# A fitted model's guesses (not first-principles results)

ML-DFT (r2SCAN) gives a neutral v_{Zr} center in rhombohedral Zr₆V₈Ni₅₅Rh₆ [R3̄m, No. 166] (Zr-rich growth conditions) a formation energy of 3.92 eV.
ML-DFT (r2SCAN) predicts that the (101) orthorhombic La₂Pd₃Al₅ surface [Ibam, No. 72] has a work function of 3.78 eV.
ML-DFT (r2SCAN) gives the (012) orthorhombic FeCoSn surface [Pnma, No. 62] a work function of 4.41 eV.
ML-r2SCAN+rVV10 predicts that InSe glass (atomic ratio In:Se = 24:76) (remark: a learned potential made the glass) has a Young's modulus of 23.3 GPa.
ML-DFT (r2SCAN) gives tetragonal Ag₂Pd₁₄Te₉ [I4/m, No. 87] a shear modulus of 24.1 GPa.
ML-r2SCAN with HSE06 band edges predicts that an As_{Si} center in triclinic AgSiSbO₅ [P1̄, No. 2] (growth conditions giving the lowest defect formation energy) (remark: further charges may be stable) has a formation energy with Fermi level in mid gap of 0.29 eV.
ML-DFT (r2SCAN) predicts that Zr6CP2 [C2/m] has a shear modulus of 76 GPa.
ML-DFT (r2SCAN) gives the InGaP₂(001)/PdH interface an interface energy of -0.12 J/m².
ML-hybrid DFT (HSE06) gives Mg(OH)F [P-3m1] a predicted band gap of 6.89 eV.
ML-r2SCAN+rVV10 gives Pt3Sn(111) on Zr-ended SrZrO3(010) (orthorhombic perovskite structure) (remark: this method failed a lab check) a work of separation of 1.22 J/m².
ML-DFT (r2SCAN) predicts that tetragonal MoRh₆Ga [P4/mmm, No. 123] has a formation energy of -0.32 eV/atom.
ML-hybrid DFT (HSE06) gives monoclinic Cs₃Pu₂USe₆F₃ [P2₁/m, No. 11] an electronic permittivity of 4.66.